orthorhombic La<sub>6</sub>Ga<sub>4</sub>Te<sub>2</sub>As<sub>2</sub>P<sub>3</sub>O (Pmn2<sub>1</sub>) by ML-r²SCAN+rVV10 => ΔH<sub>f</sub> -1.54 eV/atom
non-crystalline Sn<sub>8</sub>Si<sub>10</sub>Sb<sub>8</sub>Se<sub>74</sub> by ML-r²SCAN+rVV10 (remark: a learned potential made the glass) => tensile modulus 15.3 GPa
non-crystalline Si<sub>19</sub>As<sub>13</sub>Te<sub>16</sub>S<sub>52</sub> by an ML model of a learned potential => mass density (ρ) 2.75 g/cc
orthorhombic SrCu<sub>2</sub>Ge<sub>2</sub>O<sub>7</sub> (Pnma) by ML-r²SCAN+U and HSE06 => ε(0) 8.3
1L MoSSe (S side down) in contact with Ir(100) by ML-r²SCAN+rVV10 with HSE06 band edges (remark: this method failed a lab check) => electron Schottky barrier 0.75 eV
cubic Na<sub>2</sub>S(111) with a hexagonal BN(0001) overlayer by ML-r²SCAN+rVV10 with HSE06 band edges => band offset VBM(BN) − VBM(Na<sub>2</sub>S) -2.03 eV
monoclinic NaCr<sub>3</sub>Se<sub>5</sub> (C2/m), 300 K by ML-DFT-r2SCAN => lattice contribution to thermal conductivity in the isotopically pure limit 3.18 W/(m·K)
amorphous HfO<sub>2</sub> with a Pt<sub>3</sub>Ca metal gate by ML-DFT-r2SCAN (remark: a learned potential made the glass) => work of adhesion W<sub>ad</sub> for rigid separation 2.40 J/m2
triclinic C<sub>15</sub>H<sub>6</sub>BrNO<sub>3</sub> (P-1) by ML-DFT-HSE06 => estimated band gap E<sub>g</sub> 2.44 eV
TiAl(101)/MnP-structured PtSi(210) by ML-r²SCAN+rVV10 (remark: this method failed a lab check) => work of separation 3.10 J/m2
NiAl(110) on PdCoO2(01−12) (delafossite structure) by ML-r²SCAN+rVV10 (remark: this method failed a lab check) => work of separation 2.38 J/m2
hexagonal hafnium (P6<sub>3</sub>/mmc), dilute Si impurity by ML-DFT-r2SCAN => solution energy relative to the elemental solute -0.59 eV
cubic SrTiO<sub>3</sub>(110) with a rhombohedral Al<sub>2</sub>O<sub>3</sub>(01-12) overlayer by ML-r²SCAN+rVV10 with HSE06 band edges => band offset VBM(Al<sub>2</sub>O<sub>3</sub>) − VBM(SrTiO<sub>3</sub>) -0.35 eV
hexagonal Nb<sub>16</sub>CuNi<sub>3</sub>C<sub>3</sub>N<sub>9</sub> (11-22) surface (P-6m2) by ML-DFT-r2SCAN => electron work function 3.71 eV
Al<sub>0.375</sub>Ga<sub>0.625</sub>As<sub>0.0625</sub>Sb<sub>0.9375</sub>/In<sub>0.375</sub>Al<sub>0.625</sub>As<sub>0.8125</sub>Sb<sub>0.1875</sub> heterojunction (substrate: InAs(001)) by ML-HSE06 + SOC (remark: this method failed a lab check) => band offset VBM(Al<sub>0.375</sub>Ga<sub>0.625</sub>As<sub>0.0625</sub>Sb<sub>0.9375</sub>) − VBM(In<sub>0.375</sub>Al<sub>0.625</sub>As<sub>0.8125</sub>Sb<sub>0.1875</sub>) 0.43 eV
tetragonal TcHGe (P4/nmm), H–Ge antisite pair, charge: 0 by ML-DFT-r2SCAN => close anti-site pair energy 2.20 eV